# Estimates from a network trained on simulations

Task: estimate the ML-r²SCAN+rVV10 with HSE06 band edges result for Os(0001) on SrHfO3(001) (orthorhombic perovskite structure).
Answer: φ_Bn 2.25 eV

Q: What does ML-r²SCAN+rVV10 with HSE06 band edges give for a film of CuAu(101) on olivine-structured BeAl2O4(100)?
A: The φ_Bn is 5.48 eV.

Q: What does ML-r²SCAN+rVV10 with HSE06 band edges give for Zn(0001) on YF3(001) (β-YF3 structure)?
A: The φ_Bn is 4.16 eV.

Task: estimate the ML-r²SCAN+rVV10 with HSE06 band edges result for a film of Sb(0001) on ilmenite-structured MgTiO3(0001).
Answer: φ_Bn 2.99 eV

Q: What does ML-r²SCAN+rVV10 with HSE06 band edges give for a film of CuPd(110) on Si3N4(0001) (β-silicon nitride type)?
A: The φ_Bn is 4.03 eV.

Q: What does ML-r²SCAN+rVV10 with HSE06 band edges give for a film of Cu(111) on In2O3(110) (bixbyite type)?
A: The φ_Bn is 0.00 eV.

Q: What does ML-r²SCAN+rVV10 with HSE06 band edges give for a film of In(101) on GeO2(110) (rutile type)?
A: The φ_Bn is 0.42 eV.

Task: estimate the ML-r²SCAN+rVV10 with HSE06 band edges result for a film of Mo(110) on rock salt-structured KBr(001).
Answer: φ_Bn 1.59 eV

Q: What does ML-r²SCAN+rVV10 with HSE06 band edges give for a film of Rh(111) on ZrO2(100) (polar orthorhombic hafnia type)?
A: The φ_Bn is 1.97 eV.

Task: estimate the ML-r²SCAN+rVV10 with HSE06 band edges result for Fe(110) on Ga2O3(01−12) (corundum structure).
Answer: φ_Bn 1.13 eV

Q: What does ML-r²SCAN+rVV10 with HSE06 band edges give for a film of Sr(111) on litharge-structured PbO(001)?
A: The φ_Bn is 0.05 eV.

Q: What does ML-r²SCAN+rVV10 with HSE06 band edges give for a film of Pd(111) on zircon-structured HfSiO4(101)?
A: The φ_Bn is 4.53 eV.

Q: What does ML-r²SCAN+rVV10 with HSE06 band edges give for a film of Ru(0001) on scheelite-structured LiYF4(101)?
A: The φ_Bn is 4.27 eV.

Q: What does ML-r²SCAN+rVV10 with HSE06 band edges give for a film of Ni(111) on rock salt-structured NaCl(001)?
A: The φ_Bn is 2.73 eV.

Task: estimate the ML-r²SCAN+rVV10 with HSE06 band edges result for a film of Li(110) on scheelite-structured PbWO4(001).
Answer: φ_Bn 0.72 eV

Q: What does ML-r²SCAN+rVV10 with HSE06 band edges give for K(110) on PbWO4(001) (scheelite structure)?
A: The φ_Bn is 0.39 eV.

Q: What does ML-r²SCAN+rVV10 with HSE06 band edges give for a film of Ni(001) on In2O3(110) (bixbyite type)?
A: The φ_Bn is -0.17 eV.

Task: estimate the ML-r²SCAN+rVV10 with HSE06 band edges result for a film of V(110) on antifluorite-structured Na2O(111).
Answer: φ_Bn 2.32 eV

Task: estimate the ML-r²SCAN+rVV10 with HSE06 band edges result for a film of Os(0001) on BaO-ended cubic perovskite-structured BaSnO3(001).
Answer: φ_Bn -0.06 eV

Task: estimate the ML-r²SCAN+rVV10 with HSE06 band edges result for a film of Ti(0001) on orthorhombic perovskite-structured LaInO3(001).
Answer: φ_Bn 0.65 eV

Task: estimate the ML-r²SCAN+rVV10 with HSE06 band edges result for a film of Os(0001) on scheelite-structured CaMoO4(001).
Answer: φ_Bn 0.90 eV

Task: estimate the ML-r²SCAN+rVV10 with HSE06 band edges result for a film of RuAl(110) on olivine-structured BeAl2O4(101).
Answer: φ_Bn 4.51 eV

Task: estimate the ML-r²SCAN+rVV10 with HSE06 band edges result for Ca(111) on TiO2-ended BaTiO3(001) (cubic perovskite structure).
Answer: φ_Bn -0.21 eV

Q: What does ML-r²SCAN+rVV10 with HSE06 band edges give for a film of Cu(001) on rock salt-structured ScN(001)?
A: The φ_Bn is -0.18 eV.